Surrogate-model predictions for materials that may not exist (not calculations).

1. Ag8SiS6 (space group I4): ML-DFT (r2SCAN) isotropic average of the lattice thermal conductivity tensor at room temperature without isotopic disorder (phonon Boltzmann equation, r2SCAN meta-GGA) 0.34 W/mK
2. Rb2Mn4SnHgBi2Te4 (space group P-1): ML-r2SCAN+rVV10 elastic shear modulus 9.7 GPa
3. In2Ga7 (space group P-31m): ML-DFT-PBEsol incompressibility 51.8 GPa
4. HfSiO4 covered by largely disordered Al3Ti: ML-DFT (r2SCAN) (remark: a learned potential made the glass) unrelaxed work of separation 1.45 J/m^2
5. Ba2CdO3 (space group Immm): ML-hybrid DFT (HSE06) electronic contribution to the dielectric constant 4.17
6. CuAl2SiBS7 (space group P31), (10-10) surface: ML-DFT (r2SCAN) N adsorption energy (r2SCAN) 1.20 eV
7. MgRh3In2 (space group P-3m1), (01-15)-oriented surface: ML-DFT (r2SCAN) surface energy σ 1.66 J/m^2
8. Ca (001) on a rutile-structured GeO2 (100) substrate: ML-r2SCAN+rVV10 (remark: this method failed a lab check) ideal work of separation (W_sep) 3.03 J/m^2
9. SrAl2S4 (space group P63), La substitutional on Sr (La_Sr), in the growth that favours it most: ML-r2SCAN with HSE06 band edges (remark: further charges may be stable) defect formation energy at mid-gap -0.23 eV
10. BaCaCo(PO4)2 (space group P-1): ML-hybrid DFT (HSE06) electronic contribution to the dielectric constant 2.80
11. Sn (100)/monolayer ZrS2 junction: ML-r2SCAN+rVV10 with HSE06 band edges (remark: this method failed a lab check) electron Schottky barrier 0.32 eV
12. non-crystalline (Al0.68Y0.32)2O3: ML-r2SCAN+rVV10 (remark: a learned potential made the glass) ΔEf -3.45 eV/atom